Estimates from a network trained on simulations for real and hypothetical materials

Calculations on FeCu2Si (I4mm) with ML-r2SCAN yield a spin polarisation of current of 46 %.
With ML-r2SCAN shifted to the HSE06 gap, we obtain for ReRaF6 (R-3m) a birefringence at 589 nm of 0.0243.
Calculations on Zn5Cu5Sn4Pd8 (Cm) with ML-r2SCAN yield a volume of 15.3 Å³/atom.
Calculations on Hg2CsF5 (Immm) with ML-r2SCAN yield a predicted least direct gap with spin-orbit coupling of 2.24 eV.
Calculations on Yb5HfGe15 (Fm-3m) with ML-r2SCAN yield an interband ε2 (5 eV) of 8.6.
With ML-r2SCAN shifted to the HSE06 gap, we obtain for YGdB6O12 (Pnn2) a birefringence at 589 nm of 0.0172.
Calculations on a (001)-oriented AlHg2AgS4 surface (I-42m) with ML-r2SCAN yield a predicted gap at face of 0.89 eV.
Calculations on Ru3Y4 (I4/mmm) with ML-r2SCAN yield an elastic constant (C12) of 41 GPa.
Calculations on Y3Pu2Ga2Si3Pd15 (Amm2) with ML-r2SCAN yield a longitudinal sound speed of 4.48 km/s.
With ML-r2SCAN+U and HSE06, we obtain for SrPt(SeO3)2 (P21/c) an ionic permittivity of 4.00.
Calculations on InPo2S (R-3) with ML-r2SCAN+rVV10 yield a vibrational free energy (600 K) of -241 meV/atom.
With ML-r2SCAN, we obtain for NiAs4S8 (P6_3/mmc) a universal anisotropy index of 2.48.
With ML-r2SCAN+rVV10, we obtain for PtBi4V8O28 (P-31m) a hydrostatic bulk modulus of 79 GPa.
With ML-r2SCAN+rVV10, we obtain for C16H8Br2N6VO4 (P-1) a log moment slope with log volume of 0.04.
Calculations on Sn3Zn4CoSr2 (I-4m2) with ML-r2SCAN yield an interband ε2 (5 eV) of 6.13.
With ML-r2SCAN+rVV10, we obtain for CdCa2Sb2 (Ibam) a longitudinal sound speed of 3.75 km/s.